Approximate values: calculated results with some random noise added.

The predicted Φ_Bn for Cu(111) on Li2O(111) (antifluorite structure), using approximate r²SCAN+rVV10 with HSE06 band edges, is 4.90 eV.
In this work, the Φ_Bn for YSb on an α-Ga2O3(0001) substrate (remark: this method failed its lab check) at the approximate r²SCAN with HSE06 band edges level is 0.68 eV.
For a vertical Mo0.75W0.25Te2/WSe2 heterostructure of monolayers, we find the approximate r²SCAN+rVV10 with HSE06 band edges CBO (Mo0.75W0.25Te2 relative to WSe2) to be about 0.43 eV.
The approximate r2SCAN meta-GGA functional places the GB segregation energy E_seg per defect for a Σ5(310) grain boundary in Mo with S at interstitial site 1 and substitutional C at the tight site at about -2.12 eV.
Note on a Ti substitutional on Hf complexed with a La substitutional on Hf in HfZrO4 (HZO) (No. 7, modeled as an ordered alloy): E_bind (La_Hf^{-} + Ti_Hf^{2-} → (La_Hf-Ti_Hf)^{3-}, positive if bound) with approximate r2SCAN meta-GGA is about -0.10 eV.
Property: E_bind (neutral defects, positive if bound); system: Cu on Ga's site next to interstitial Li in zinc-blende GaAs (F-43m); approximate HSE06 hybrid DFT value: about 1.8 eV.
Approximate HSE06+SOC predicts the VBO (GaSb relative to In0.0625Al0.8125Ga0.125Sb) for the GaSb/In0.0625Al0.8125Ga0.125Sb heterojunction (substrate: GaSb(001)) to be about 0.30 eV.
Within approximate r2SCAN meta-GGA, the GB segregation energy E_seg per defect for the Co Σ11(113) grain boundary with H at interstitial site 1 comes to -0.40 eV.
[approximate r²SCAN (Ansatz, on VASP's structure, k points: 4)] The ΔE_seg (bulk reference) for a-Ti0.50Si0.50/Si (contact sample 10, dopant: B_Si, plane 5, site 2, NN: 4 Si) is about -0.24 eV.
Turning to the β-(Al0.125Ga0.875)2O3/β-Al0.5In0.25Ga1.25O3 heterojunction (substrate: β-Al0.5In0.25Ga1.25O3(001)) (remark: this method failed a lab check: barrier for holes), the approximate dielectric-dependent hybrid+SOC VBO (β-Al0.25Ga1.75O3 relative to β-Al0.5In0.25Ga1.25O3) amounts to about 0.1 eV.
Entry for hexagonal perovskite Ba5Ta4O15(0001) deposited on trigonal BaMg2Bi2(0001): approximate r²SCAN+rVV10 with HSE06 band edges VBO (Ba5Ta4O15 relative to BaMg2Bi2) = -4.18 eV.
For B on Mg's site next to N on O's site in MgO (Fm-3m), the metastable (−/2−) level relative to the valence band maximum expected from approximate HSE06 hybrid DFT is 5.9 eV.
For a system consisting of the C-decorated Ru (10-11) grain boundary (interstitial site 3 + loose substitutional site, 2× cell), the approximate r²SCAN (VASP, on a learned potential's structure, cutoff ev: 450, mesh ang: 32, semicore: True) GB segregation energy E_seg per defect is about 0.1 eV.
Entry for interstitial As (As_i) diffusion in β-gallium(III) oxide (No. 12, triply positive): approximate HSE06 hybrid DFT migration barrier along [0 1 0] = 1.07 eV.
Modelling Cl in Au at 400 K with approximate r2SCAN meta-GGA, one finds that the minimum segregation energy is about -0.48 eV.
In the case of In in place of Ge or Si at the interface of Si0.75Ge0.25 on Si(001) (1.69×10¹⁴ per cm²) (remark: the alloy is an ordered stand-in), the relative energy (Si site in the 2nd Si atomic layer vs. main interface site) from approximate r2SCAN meta-GGA is 0.08 eV.
The approximate r2SCAN meta-GGA result for the minimum segregation energy of the Ta host with O solute at T = 400 K is -1.3 eV.
Using approximate HSE06 hybrid DFT, we find that the E_bind (neutral defects, positive if bound) for a substitutional O impurity complexed with a substitutional Ge impurity in cubic diamond (carbon) is 1.92 eV.
